Estimated by a model fitted to DFT

compound & method & work of separation [J/m²] \\
\hline
Cu2ZnGeSe4 (001)/AgBr (100) & ML-estimated r2SCAN+rVV10 & 0.6 \\